ML estimates (not simulated directly):

ML-r2SCAN with HSE06 band edges gives a Vac(As) center in InAsSe (Pbam, No. 55) (remark: further charges may be stable) a transition level above valence band (0/-1) of 0.69 eV. ML-r²SCAN gives Ni2In3 on BeTe(001) an interface energy of 0.78 J/m².